{"compound": "melt-quenched amorphous zirconium lanthanum silicon oxide (Zr0.83La0.1Si0.07O1.95)", "method": "ML-r²SCAN with HSE06's shift", "remark": "a learned potential made the glass; this method failed a lab check", "predicted band gap energy by the Tauc method [eV]": 5.2}
{"compound": "Ra2GeSe4", "space_group": "P21/m", "system": "(10-2) surface plane, from the bulk band edges", "method": "ML-hybrid DFT (HSE06)", "ionisation energy [eV]": 4.7}
{"compound": "C9H17NO6", "space_group": "I4/mmm", "method": "ML-r²SCAN+rVV10", "predicted bandgap energy [eV]": 4.7}
{"compound": "melt-quenched amorphous Te-Se-In (17 at.% Se and 8 at.% In, balance Te)", "method": "ML-r²SCAN with HSE06's shift", "remark": "a learned potential made the glass; this method failed a lab check", "predicted band gap energy by the Tauc method [eV]": 0.6}
{"compound": "TbGeSe3", "space_group": "R-3", "method": "ML-r²SCANh", "remark": "without LO-TO splitting", "highest-frequency Γ mode without LO–TO splitting [cm-1]": 315}
{"compound": "Ta3V2Ga5O20", "space_group": "Pnc2", "method": "ML-DFT (r2SCAN)", "remark": "without LO-TO splitting", "highest-frequency Γ mode without LO–TO splitting [cm-1]": 964}
{"compound": "BeV2O6", "space_group": "R3", "method": "ML-DFT (r2SCAN)", "isotropic average of the lattice thermal conductivity tensor at room temperature without isotopic disorder (phonon Boltzmann equation, r2SCAN meta-GGA) [W/m-K]": 4}
{"compound": "junction between AgNbO3 and Sr0.5Ca0.5Sn0.25Ti0.75O3 grown on Ca0.5Pb0.5Zr0.5Ge0.5O3(001)", "method": "an ML model of a dielectric-dependent hybrid + spin-orbit coupling", "remark": "this method failed a lab check", "ΔEv (AgNbO3 relative to Sr0.5Ca0.5Sn0.25Ti0.75O3) [eV]": 0.9}
{"compound": "YbFe6Ga6", "space_group": "Immm", "method": "ML-DFT (r2SCAN)", "Drude plasma frequency [eV]": 3.0}
{"compound": "amorphous Ta36Ca32Si32 oxide", "method": "ML-r²SCAN+rVV10", "remark": "a learned potential made the glass", "E_form [eV per atom]": -3.1}
{"compound": "Ti2Al7VIr", "space_group": "P21/m", "method": "ML-DFT (r2SCAN)", "Drude plasma frequency [eV]": 2.4}
{"compound": "melt-quenched amorphous SiAlLaON (20.2 at.% Si, 13.4 at.% Al, 6.9 at.% La, 36.9 at.% O and 22.6 at.% N)", "method": "ML-DFT (r2SCAN)", "remark": "a learned potential made the glass", "εs": 11}
{"compound": "elemental rhodium", "space_group": "Fm-3m", "system": "dilute Ga impurity", "method": "ML-DFT (r2SCAN)", "E_sol relative to the pure solute element [eV]": -1.2}
{"compound": "Zr20Te2P2N3O3", "space_group": "P2/m", "system": "(111) surface plane", "method": "ML-DFT (r2SCAN)", "surface energy σ [J/m^2]": 1.7}
{"compound": "TaNbFe", "space_group": "Ima2", "system": "(110) surface plane", "method": "ML-DFT (r2SCAN)", "surface energy σ [J/m^2]": 2.7}
{"compound": "P6/mmm Li3N(11-20) on P3121 B2O3(01-11)", "method": "ML-r²SCAN+rVV10 with HSE06 band edges", "ΔEv (Li3N relative to B2O3) [eV]": 4.3}
{"compound": "GdInP2O8", "space_group": "P-3m1", "system": "(10-10) surface plane, from the bulk band edges", "method": "ML-DFT (r2SCAN)", "ionisation energy [eV]": 8.8}
{"compound": "ordered Cd0.2Zn0.8Se", "space_group": "I-4m2", "system": "Pt replacing Cd (PtCd)", "method": "ML-r²SCAN with HSE06 band edges", "remark": "further charges may be stable", "(+/0) charge transition level above the VBM [eV]": 0.4}
{"compound": "Hg2Co2O2(SO4)2·H2O", "space_group": "Pbcm", "method": "ML-r²SCAN+U", "remark": "without LO-TO splitting", "highest-frequency Γ mode without LO–TO splitting [cm-1]": 3414}
{"compound": "SrZn2As2", "space_group": "Fddd", "system": "at 300 K", "method": "ML-r²SCAN+rVV10", "lattice thermal conductivity κ_pure of isotopically pure material [W/m-K]": 2.4}
{"compound": "melt-quenched amorphous gallium aluminum titanium oxide (Al/(Ga+Al+Ti) = 0.33, Ti/(Ga+Al+Ti) = 0.04)", "method": "ML-r²SCAN+rVV10", "remark": "a learned potential made the glass", "density ρ [g/cc]": 4.5}
{"compound": "strontium", "space_group": "Im-3m", "system": "dilute Al impurity", "method": "ML-DFT (r2SCAN)", "E_sol relative to the pure solute element [eV]": 0.3}
{"compound": "Zr2VFe4P8", "space_group": "I4/mmm", "method": "ML-r²SCAN, quasi-harmonic to first order", "average linear CTE at room temperature (r2SCAN) [ppm/K]": 9}
{"compound": "MgZn2Te3", "space_group": "Cmc21", "method": "ML-DFT (r2SCAN)", "ε(0)": 9}
{"compound": "CuNbVS4", "space_group": "R3m", "method": "ML-hybrid DFT (HSE06)", "predicted bandgap energy [eV]": 0.0}
{"compound": "C10H5F4MnO2", "space_group": "P-1", "method": "ML-r²SCAN+rVV10", "formation enthalpy [eV per atom]": -0.6}
{"compound": "Nb3Ta on an amorphous HfO2 substrate, with 4.5 O/nm² at the interface", "method": "ML-DFT (r2SCAN)", "remark": "a learned potential made the glass", "unrelaxed work of adhesion [J/m^2]": 3.3}
{"compound": "Nb2Ni", "space_group": "I4/mcm", "method": "ML-DFT (r2SCAN)", "electrical resistivity at 300 K [μΩ·cm]": 58}
{"compound": "film of tetragonal YSi2(101) on trigonal CaSb2O6(11-20)", "method": "ML-r²SCAN+rVV10 with HSE06 band edges", "remark": "this method failed a lab check", "ΦBn [eV]": 0.6}
{"compound": "PbTa on an amorphous HfSiO4 substrate", "method": "ML-DFT (r2SCAN)", "remark": "a learned potential made the glass; this method failed a lab check", "effective metal work function [eV]": 4.4}
{"compound": "monolayer SnO on Hf(10-10)", "method": "ML-r²SCAN+rVV10", "rigid work of separation [J/m^2]": 2.3}
{"compound": "Ba4Sr4Y5", "space_group": "I4/m", "method": "ML-DFT (r2SCAN)", "formation enthalpy [eV per atom]": 0.1}